Estimates, from a fitted model

The tabulated ML-estimated out-of-plane lattice constant of MgAl2Se4 [P-42m] is 11.79 Å.
Hf6OsAs2 (space group P-62m) is characterized by an ML-estimated lattice constant c of 3.622 Å.
Just to confirm, the room-temperature ML-estimated lattice constant c of I4/mcm BaPr2CdS5 is 1.427 nm.
Does anyone have the ML-estimated lattice constant c of Sm3Al12Rh4 (P63/mmc) handy?
It's 9.4 Å.